# Output of a DFT surrogate (not simulated directly)

As1 Li7 O19 Sb1 Y7 [Pm]; ML-r2SCAN; CBM effective mass: 0.82 m0